Compound & Symmetry & Theory & Remark & Result \\
\hline
TiSnTe3Se & Pmmm & ML-PBEsol + SOC & - & room-temperature resistivity 86 μΩ-cm \\
In0.1875Ga0.8125Sb/In0.8125Al0.0625Ga0.125As on InP(110) & - & ML-HSE06 + SOC & this method failed a lab check & valence band offset Ev(In0.1875Ga0.8125Sb) − Ev(In0.8125Al0.0625Ga0.125As) 0.9 eV \\